Machine-learning estimates, not calculations

ML-estimated r²SCAN+rVV10 gives Im-3m W(110) on Immm CsS(101) (remark: this method failed a lab check: work of separation) a work of separation of 0.4 J/m². ML-estimated r²SCAN+rVV10 gives P-6m2 ZrTe(10-11) on Cmcm ScSi(010) a work of separation of 2.1 J/m². ML-estimated r²SCAN+rVV10 gives P-3m1 CaMg₂N₂(0001) grown on P-3m1 La₂O₂Se(0001) a work of separation of 0.7 J/m². ML-estimated r²SCAN+rVV10 gives Pbam Y₄C₅(100) grown on P-3m1 SrMg₂N₂(0001) (remark: this method failed a lab check: work of separation) a work of separation of 1.1 J/m². ML-estimated r²SCAN+rVV10 predicts that Cmcm YGe(010) grown on P-3m1 Ag₂BaS₂(0001) (remark: this method failed a lab check: work of separation) has a work of separation of 1.6 J/m². ML-estimated r²SCAN+rVV10 gives Im-3m Nb(110) on Cmcm BaPd(111) a work of separation of 2.1 J/m². ML-estimated r²SCAN+rVV10 predicts that Na(110) bonded to baddeleyite-structured HfO₂(001) (remark: this method failed a lab check: a work of adhesion's change between two substrates) has a work of separation of 0.9 J/m². ML-estimated r²SCAN+rVV10 gives Pnma IrGe(101) grown on Pnma Ru₄Si₃(001) a work of separation of 3.4 J/m². ML-estimated r²SCAN+rVV10 gives P63/mmc Zr(10-11) on P63/mmc Ti2GaC(10-10) a work of separation of 2.9 J/m². ML-estimated r²SCAN+rVV10 gives I4/mmm Pa(101) grown on R-3m B₆As(0001) (remark: this method failed a lab check: work of separation) a work of separation of 4.1 J/m². ML-estimated r²SCAN+rVV10 predicts that Pm-3m Pd₃Sn(111) grown on Im-3m Ta(111) has a work of separation of 4.2 J/m². ML-estimated r²SCAN+rVV10 gives F-43m Li₂AgSb(110) grown on P4₂/mnm MgH₂(110) a work of separation of 1 J/m². ML-estimated r²SCAN+rVV10 predicts that P6₃/mmc Zr(10-10) grown on I-42m V₃S(101) has a work of separation of 3.7 J/m². ML-estimated r²SCAN+rVV10 gives Pm-3m TmAu(110) grown on P4mm BaTiO₃(100) (remark: this method failed a lab check: work of separation) a work of separation of 2.6 J/m². ML-estimated r²SCAN+rVV10 gives Pm-3m TiTc(110) on Pnnm In4Te3(010) (remark: this method failed a lab check: work of separation) a work of separation of 1.3 J/m². ML-estimated r²SCAN+rVV10 gives Pm-3m LaSn3(100) on F-43m BN(110) (remark: this method failed a lab check: work of separation) a work of separation of 1.1 J/m². ML-estimated r²SCAN+rVV10 gives Ga(010) on LaInO3(010) (orthorhombic perovskite structure) (remark: this method failed a lab check: a work of adhesion's change between two substrates) a work of separation of 2.5 J/m². ML-estimated r²SCAN+rVV10 gives Pm-3m SrHg(110) grown on Pnnm Pd₂B(010) a work of separation of 2.3 J/m². ML-estimated r²SCAN+rVV10 predicts that P6₃/mmc PtSb(10-11) grown on R-3m LiRhO₂(0001) (remark: this method failed a lab check: work of separation) has a work of separation of 0.9 J/m². ML-estimated r²SCAN+rVV10 predicts that P-6m2 WC(11-20) grown on Fm-3m InTe(100) has a work of separation of 1.8 J/m². ML-estimated r²SCAN+rVV10 predicts that Cmcm SrSn(010) on C2/m TaAs2(20-1) has a work of separation of 1.3 J/m². ML-estimated r²SCAN+rVV10 gives P6₃/mmc VP(10-10) grown on Fm-3m DyH₂(111) a work of separation of 1.9 J/m². ML-estimated r²SCAN+rVV10 predicts that Pm-3n Cr3Si(100) on Pm-3m Na3OCl(100) (remark: this method failed a lab check: work of separation) has a work of separation of 2.5 J/m². ML-estimated r²SCAN+rVV10 predicts that Fd-3m YNi₂(111) grown on Fm-3m Au(100) has a work of separation of 3.3 J/m². ML-estimated r²SCAN+rVV10 gives I4/mcm CuAl₂(211) grown on Pmmn TaNi₃(010) a work of separation of 4.4 J/m². ML-estimated r²SCAN+rVV10 gives Pnma SrRuO₃(010) grown on Pnma Cr₃C₂(001) a work of separation of 5 J/m². ML-estimated r²SCAN+rVV10 predicts that Pm-3n Cr3Si(110) on Cmcm FeAl6(100) has a work of separation of 4.6 J/m². ML-estimated r²SCAN+rVV10 gives R-3m RbTbS2(10-14) on Fm-3m K2Te(110) a work of separation of 0.3 J/m². ML-estimated r²SCAN+rVV10 gives Fm-3m Ir(110) grown on I4/m Nb₄N₅(001) a work of separation of 3.5 J/m². ML-estimated r²SCAN+rVV10 predicts that Ni(001) bonded to Ta-terminated Ta₂N(0001) (remark: this method has passed no lab check, and failed one on pairs that react) has a work of separation of 5.7 J/m². ML-estimated r²SCAN+rVV10 gives Pm-3n W(110) grown on Pnma PdGe(111) a work of separation of 3.9 J/m². ML-estimated r²SCAN+rVV10 predicts that Fdd2 Ba3P4(010) on Cmcm CsCuO(110) has a work of separation of 0.5 J/m².